# Output of a DFT surrogate for known or invented materials (not first-principles results)

orthorhombic La<sub>7</sub>Mg<sub>3</sub> (Pnma, no. 62); ML-r²SCAN; real part of the dielectric function at 633 nm: -14.1
orthorhombic Sc<sub>3</sub>Rh<sub>4</sub>Al (Fmm2, no. 42); ML-r²SCAN; real part of the dielectric function at 633 nm: -3.3
orthorhombic LaZrS<sub>3</sub> (Cmcm, no. 63); ML-r2SCAN+rVV10; real part of the dielectric function at 633 nm: 4.7
tetragonal Ca<sub>3</sub>ZrPd<sub>4</sub> (P4/mmm, no. 123); ML-r²SCAN; real part of the dielectric function at 633 nm: -9.6
orthorhombic ordered ScSi<sub>0.25</sub>Ge<sub>1.75</sub>Rh<sub>3</sub> (Imma, no. 74); ML-r²SCAN; real part of the dielectric function at 633 nm: 4.5
hexagonal Hf<sub>2</sub>Al<sub>3</sub>C<sub>4</sub> (P6<sub>3</sub>/mmc, no. 194); ML-r²SCAN; real part of the dielectric function at 633 nm: 8.7
Hf4ZrGe5 (P4/mmm); ML-r²SCAN; real part of the dielectric function at 633 nm: 2.4
Y6PRh2S3 (C2/m); ML-r²SCAN; real part of the dielectric function at 633 nm: 7.3
SrGa3Ni (Pm-3m); ML-r²SCAN; real part of the dielectric function at 633 nm: -1.8
orthorhombic Sr<sub>5</sub>Sc<sub>3</sub>Ti<sub>3</sub>Si<sub>3</sub>Ge<sub>4</sub> (Ima2, no. 46); ML-r²SCAN; real part of the dielectric function at 633 nm: 6.5
orthorhombic Mg<sub>4</sub>In<sub>6</sub>Sn<sub>7</sub>Rh (Pmmm, no. 47); ML-r²SCAN; real part of the dielectric function at 633 nm: -27.9
orthorhombic YLa<sub>8</sub>Bi<sub>2</sub> (Pmm2, no. 25); ML-r²SCAN; real part of the dielectric function at 633 nm: -7.2
orthorhombic Hf<sub>3</sub>Rh<sub>2</sub>Ga<sub>3</sub> (Cmcm, no. 63); ML-r²SCAN; real part of the dielectric function at 633 nm: -0.6
hexagonal Sr<sub>2</sub>Pd<sub>3</sub>Ta (P6<sub>3</sub>/mmc, no. 194); ML-r²SCAN; real part of the dielectric function at 633 nm: -1.0
SrMnZn3Ga2Cu5 (P63/mmc); ML-r²SCAN; real part of the dielectric function at 633 nm: -10.1
monoclinic In<sub>4</sub>CrTe<sub>2</sub> (C2/m, no. 12); ML-r2SCAN+rVV10; real part of the dielectric function at 633 nm: 7.1